# Neural-network predictions for materials that may not exist

- KSbO$_{3}$/NaSbO$_{3}$ heterojunction on a (001) LaAlO$_{3}$ substrate: an ML model of a dielectric-dependent hybrid + SOC (remark: this method failed a lab check) conduction band lineup (second layer measured from the first layer) 1.53 eV
- orthorhombic Cu$_{2}$MnSiSe$_{4}$ (Pmn2$_{1}$, No. 31), Si$_\text{i}$ center, in the growth that favours it most: ML-r²SCAN+rVV10 with HSE06 band edges (remark: further charges may be stable) E$_{form}$ (E$_{F}$ at midgap) 3.48 eV
- tetragonal Sr$_{3}$HfGeO$_{7}$ (I4mm, No. 107): ML-r2SCAN meta-GGA static dielectric constant κ 27.9
- BaTi$_{0.25}$Hf$_{0.75}$O$_{3}$/SrHf$_{0.25}$Zr$_{0.75}$O$_{3}$ heterojunction on a (001) YInO$_{3}$ substrate: an ML model of a dielectric-dependent hybrid + SOC (remark: this method failed a lab check) valence band lineup (first layer measured from the second layer) 0.27 eV
- Ti4NbInC (Pm), (001) surface: ML-r2SCAN meta-GGA work function 3.94 eV
- cubic SrO(100)/orthorhombic Cs$_{2}$S$_{3}$(110) junction: ML-r²SCAN+rVV10 (remark: this method failed a lab check) work of separation 0.28 J/m2
- BaSn3S6 (P21/m), K on Ba's site: ML-r²SCAN+rVV10 with HSE06 band edges (remark: further charges may be stable) (0/−) defect level above the top of the valence band 0.11 eV
- Cu5O8 (Fdd2): ML-r²SCAN+U ΔE$_{f}$ -0.43 eV/atom
- Mg2HgCdSe4 (I-42m), Li on Mg's site, in the growth that favours it most: ML-r²SCAN+rVV10 with HSE06 band edges (remark: further charges may be stable) E$_{form}$ (E$_{F}$ at midgap) 0.39 eV
- InAs0.4375N0.0625Sb0.5/In0.625Al0.375P0.5Sb0.5 on InP(110): ML-HSE06 + SOC (remark: this method failed a lab check) conduction band lineup (second layer measured from the first layer) 0.62 eV
- ScNi3 (Cmcm): ML-r2SCAN meta-GGA estimated electronic band gap 0.00 eV
- Fd-3m Si(110) on P4/mmm TlAlF4(001): ML-r²SCAN+rVV10 (remark: this method failed a lab check) work of separation 0.24 J/m2
- rhombohedral B$_{6}$O(0001)/cubic CdSe(110) junction: ML-r²SCAN+rVV10 with HSE06 band edges valence band lineup (film measured from the substrate) -0.46 eV
- cubic ordered Ga$_{0.25}$Al$_{0.75}$Sb (P$\bar{4}$3m, No. 215), Hg$_\text{Al}$ center: an ML model of the study of a defect (r²SCAN+rVV10, against HSE06's band edges) (remark: further charges may be stable) defect formation energy E$_{f}$ (E$_{F}$ at midgap, most favorable chemical potentials) 0.47 eV
- TiAl(101) on Na2O(110) (antifluorite structure): ML-r²SCAN+rVV10 (remark: this method failed a lab check) work of separation 1.68 J/m2
- In6O7 (P-1), at 300 K: ML-r²SCAN+U lattice thermal conductivity without isotope scattering 2.76 W m-1 K-1